Estimates, from a fitted model

compound | ML-estimated band gap [electron volts]
Eu1.85La0.15SiO4 | 2.55
Pb2Se1.36S0.64 | 0.26
Zr0.1V0.9OCl | 1.91
Li0.89Sc0.9Zr0.11O2 | 5.89
K2RbAsS4 | 3.04
In2K2Cl6 | 3.38
Rb2TeBr4 | 2.05
RbPS2 | 2.75
HgIn2Se2S2 | 1.59
Au0.03TePb0.97 | 0.32
B12CaH10O24 | 6.36
TcRb2TeCl10 | 1.86
Lu0.38Tb0.62VO4 | 3.56
K2S0.6O0.4 | 2.21
Sr0.15Ca0.85O | 6.41
Sr0.06Eu0.94B3O6 | 3.37